Calculated results with some random noise added

Within approximate HSE06, Hf substituting for Al as a nearest neighbour of Ga occupying one Al site in theta-Al2O3 is found to have a binding energy when E_F lies at the conduction band's bottom of 0.79 eV.